Machine-learning estimates, not calculations

We ran ML-estimated HSE06 on the Ni_{i}–N_{i} complex in monoclinic HfO2 and found that its Eb ((N_{i}–Ni_{i})^{0} formed from N_{i}^{-1} + Ni_{i}^{+1}, positive means attraction) is 0.97 eV.
When C-vacancy-assisted migration of C-site Bi in 3C-CSi (-2 charge state) is calculated with ML-predicted r²SCAN, the migration barrier is 4.61 eV.